Neural-network predictions for real and hypothetical materials:

[ML-DFT-r2SCAN] melt-quenched amorphous 94SrO–6SiO₂ (mol%) (remark: a learned potential made the glass): static relative permittivity = 13.5
[ML-DFT-r2SCAN] melt-quenched amorphous Si₂₁Sb₇₉ (remark: a learned potential made the glass): static relative permittivity = 26.7
[ML-DFT-r2SCAN] melt-quenched amorphous 84.4SiO₂–15.6Y₂O₃ (mol%) (remark: a learned potential made the glass): static relative permittivity = 7.06
[ML-DFT-r2SCAN] melt-quenched amorphous 30.7In₂O₃–45.8SiO₂–13.1SnO₂–10.5WO₃ (mol%) (remark: a learned potential made the glass): static relative permittivity = 10.8